Predictions of a model fitted to DFT for materials that may not exist (not calculations).

With ML-DFT-PBEsol, we obtain for LaRhIn in C2/m a ρ(300 K) of 62 uOhm cm.